Estimated by a model fitted to DFT

When the arsenic–chlorine complex (As_Ga–Cl_As) in zincblende gallium arsenide (F-43m) is calculated with ML-HSE, the binding energy (As_Ga^{0} + Cl_As^{0} → (As_Ga–Cl_As)^{0}, energy released on pairing) is 1.48 eV.

We ran ML-HSE on the nitrogen–fluorine complex (N_B–F_i) in zincblende boron nitride (remark: shallow levels aren't counted) and found that its charge-state transition level (0/-1) referenced to the VBM is 3.98 eV.

We ran ML-predicted HSE on Be on Al's site next to Zn on Al's site in α-Al2O3 (R-3c) (remark: shallow levels aren't counted) and found that its charge-state transition level (-1/-2) referenced to the VBM is 1.85 eV.

We ran surrogate HSE on interstitial Cu next to interstitial O in alpha-quartz SiO2 (P3221) (remark: shallow levels aren't counted) and found that its charge-state transition level (0/-1) referenced to the VBM is 3.94 eV.

When interstitial titanium diffusion in wurtzite beryllium oxide (P63mc) (charge state 0) is calculated with estimated r²SCAN, the migration barrier is 1.22 eV.

When W on In's site next to a vacancy of O in bixbyite In2O3 (Ia-3) is calculated with ML-HSE, the binding energy (neutral pair from neutral constituents, energy released on pairing) is 0.15 eV.

When B on Si's site next to Fe on Si's site in 4H-SiC (P63mc) is calculated with estimated HSE, the binding energy (B_Si^{0} + Fe_Si^{+1} → (B_Si–Fe_Si)^{+1}, energy released on pairing) is 0.56 eV.

We ran ML-predicted HSE on the iron–titanium complex (Fe_Hf–Ti_Hf) in hafnium oxide (Pca21) (remark: shallow levels aren't counted) and found that its charge-state transition level (-2/-3) referenced to the VBM is 4.08 eV.

We ran surrogate HSE on B on In's site next to a vacancy of In in zinc-blende InP (F-43m) and found that its binding energy (B_In^{0} + V_In^{-1} → (B_In–V_In)^{-1}, energy released on pairing) is 0.2 eV.

We ran estimated HSE on the gallium–nitrogen complex (Ga_La–N_O) in rhombohedral lanthanum aluminate (R-3c) (remark: shallow levels aren't counted) and found that its charge-state transition level (-1/-3) referenced to the VBM is 4.76 eV.

We ran ML-HSE on the iron–oxygen complex (Fe_W–O_Se) in 2H-tungsten diselenide (P63/mmc) and found that its binding energy (neutral pair from neutral constituents, energy released on pairing) is 0.11 eV.

We ran estimated HSE on the hafnium–potassium complex (Hf_Ga–K_i) in IGZO (P2/m) (an ordered alloy) and found that its binding energy (Fermi level in the middle of the gap, energy released on pairing) is -0.2 eV.

When the germanium–fluorine complex (Ge_Zn–F_i) in zincblende zinc selenide is calculated with surrogate HSE, the binding energy (neutral pair from neutral constituents, energy released on pairing) is 1.61 eV.

We ran ML-HSE on the chromium–chromium complex (Cr_i–Cr_i) in monoclinic zirconia (remark: shallow levels aren't counted) and found that its charge-state transition level (+2/+1) under the CBM is 1.67 eV.

We ran ML-estimated HSE on Ag on La's site next to interstitial H in hexagonal La2O3 (P-3m1) and found that its binding energy (neutral pair from neutral constituents, energy released on pairing) is 4.54 eV.

We ran ML-predicted HSE on Fe migration by the vacancy mechanism in C (Fd-3m) (diamond-cubic, on C's site, paired with a vacancy of C, charge -2) and found that its migration barrier is 7.52 eV.

We ran ML-predicted HSE on In on Si's site next to interstitial Cl in diamond cubic Si (Fd-3m) and found that its binding energy (In_Si^{-1} + Cl_i^{+1} → (In_Si–Cl_i)^{0}, energy released on pairing) is 0.73 eV.

We ran ML-predicted HSE on the scandium–selenium complex (Sc_Al–Se_As) in zincblende aluminum arsenide (F-43m) and found that its binding energy (neutral pair from neutral constituents, energy released on pairing) is 0.22 eV.

We ran ML-predicted HSE on interstitial boron diffusion in cuprite cuprous oxide (Pn-3m) (charge state -1) and found that its migration barrier is 1.24 eV.

We ran ML-HSE on a complex of rhenium incorporated on the molybdenum sublattice and a vanadium interstitial in molybdenite (molybdenum disulfide) (P63/mmc) (remark: shallow levels aren't counted) and found that its charge-state transition level (+3/+2) referenced to the VBM is 0.05 eV.

When the iron–manganese complex (Fe_Ga–Mn_i) in hexagonal gallium nitride is calculated with ML-predicted HSE, the binding energy (Fe_Ga^{0} + Mn_i^{+1} → (Fe_Ga–Mn_i)^{+1}, energy released on pairing) is 0.99 eV.

When the tin–sodium complex (Sn_Ge–Na_i) in diamond-cubic germanium is calculated with ML-HSE, the binding energy (neutral pair from neutral constituents, energy released on pairing) is 0.04 eV.

When interstitial manganese diffusion in zincblende boron arsenide (F-43m) (charge state +2) is calculated with surrogate r²SCAN, the migration barrier is 1.77 eV.

We ran ML-HSE on the arsenic–tungsten complex (As_Y–W_Y) in cubic yttrium oxide (Ia-3) and found that its binding energy (As_Y^{-2} + W_Y^{-1} → (As_Y–W_Y)^{-3}, energy released on pairing) is 1.2 eV.